Estimated by a model fitted to DFT

ML-predicted r2SCAN+rVV10 gives a CuZn(110) coating on NiGe(210) (remark: this method has passed no lab check, and failed one on pairs that react) a work of separation of 2.4 J/m². ML-predicted r2SCAN+rVV10 gives an I4/mmm TiGa3(001)/Pbam Bi2Al4O9(010) stack (remark: this method failed a lab check: work of separation) a work of separation of 1.53 J/m². ML-predicted r2SCAN+rVV10 gives a Pm-3m RuAl(100)/P63/mmc Zr3Al3C5(0001) stack a work of separation of 4.88 J/m². ML-predicted r2SCAN+rVV10 gives Fm-3m ThP(100) on Pnma CoB(110) a work of separation of 2.91 J/m². ML-predicted r2SCAN+rVV10 predicts that P4/nmm TaMoN(001) on Fm-3m ZrN(100) has a work of separation of 1.56 J/m². ML-predicted r2SCAN+rVV10 predicts that a Fm-3m PtSn2(110)/Fm-3m Rh(111) stack has a work of separation of 3.06 J/m². ML-predicted r2SCAN+rVV10 gives a Fd-3m ZnAl2O4(110)/Pnma LaLuO3(001) stack a work of separation of 2.59 J/m². ML-predicted r2SCAN+rVV10 gives a R-3c Ni3C(01-12)/Pm-3m TiRu(100) stack a work of separation of 5 J/m². ML-predicted r2SCAN+rVV10 gives a R-3c Zr3O(10-11)/P63/mmc CuScO2(11-20) stack (remark: this method failed a lab check: work of separation) a work of separation of 2.76 J/m². ML-predicted r2SCAN+rVV10 predicts that P-3m1 Ag2BaS2(10-11) on Pmc21 AlInN2(010) [wurtzite (10-10)] has a work of separation of 1.06 J/m². ML-predicted r2SCAN+rVV10 gives R-3m PtCoO2(01-12) on I-42d MgSiAs2(101) (remark: this method failed a lab check: work of separation) a work of separation of 1.73 J/m². ML-predicted r2SCAN+rVV10 predicts that a Fm-3m Rh(111)/Pnma Ni2Ge(100) stack has a work of separation of 3.63 J/m². ML-predicted r2SCAN+rVV10 gives a P63/mmc Er(10-10)/P4/mmm FePt(101) stack a work of separation of 3.7 J/m². ML-predicted r2SCAN+rVV10 predicts that an Immm RbO(001)/Fm-3m Rb2SnCl6(110) stack has a work of separation of 0.27 J/m². ML-predicted r2SCAN+rVV10 predicts that a P63/mmc WB2(0001)/P42/mnm TiO2(101) stack (remark: this method failed a lab check: work of separation) has a work of separation of 2.85 J/m². ML-predicted r2SCAN+rVV10 gives an I-42m Cu2CdGeTe4(110)/F-43m NbRuSb(110) stack a work of separation of 1.6 J/m². ML-predicted r2SCAN+rVV10 gives Pnma MoO3(100) on Amm2 BaTiO3(010) a work of separation of 0.43 J/m². ML-predicted r2SCAN+rVV10 predicts that a Pm-3m LaB6(111)/Pm-3m ScPt3(111) stack has a work of separation of 4.15 J/m². ML-predicted r2SCAN+rVV10 gives a 4H SiC(0001)B/I4/mmm Sr2ZnN2(110) stack a work of separation of 1.87 J/m². ML-predicted r2SCAN+rVV10 predicts that Cmcm YGe(001) on Pnma SrZrO3(001) (remark: this method failed a lab check: work of separation) has a work of separation of 1.41 J/m². ML-predicted r2SCAN+rVV10 predicts that Pm-3m ScPt3(100) on F-43m GaSb(100) (remark: this method failed a lab check: work of separation) has a work of separation of 3.08 J/m². ML-predicted r2SCAN+rVV10 gives a Fm-3m Rh(100)/Pnma CaSnO3(010) stack (remark: this method failed a lab check: work of separation) a work of separation of 2.32 J/m². ML-predicted r2SCAN+rVV10 predicts that a Fm-3m DyH2(111)/P-3m1 HfSe2(0001) stack (remark: this method failed a lab check: work of separation) has a work of separation of 1.21 J/m². ML-predicted r2SCAN+rVV10 gives R-3m Ba3Nb2O8(0001) on R-3m Ba3V2O8(0001) a work of separation of 1.48 J/m². ML-predicted r2SCAN+rVV10 predicts that Fm-3m GeTe(110) on R-3m RbDyO2(10-14) has a work of separation of 0.5 J/m². ML-predicted r2SCAN+rVV10 gives P63/mmc Os(10-11) on P4/mmm TiAl(001) a work of separation of 6.62 J/m². ML-predicted r2SCAN+rVV10 predicts that a CoAl(110) coating on NbC(110) (remark: this method has passed no lab check, and failed one on pairs that react) has a work of separation of 3.84 J/m². ML-predicted r2SCAN+rVV10 predicts that I-4 Ni3P(110) on Pnma ZrPtGe(001) has a work of separation of 2.9 J/m². ML-predicted r2SCAN+rVV10 predicts that a Mo(110) coating on N-terminated tungsten carbide-type TaN(0001) (remark: this method has passed no lab check, and failed one on pairs that react) has a work of separation of 5.69 J/m². ML-predicted r2SCAN+rVV10 gives an I-42m Zr3GeO8(001)/I-42m NiSi3P4(100) stack a work of separation of 1.4 J/m². ML-predicted r2SCAN+rVV10 predicts that a P-31m SrSb2O6(10-12)/P42/nmc ZrO2(100) stack has a work of separation of 2.08 J/m². ML-predicted r2SCAN+rVV10 predicts that a F-43m BN(111)A/Fm-3m Mg2Si(111) stack has a work of separation of 1.64 J/m².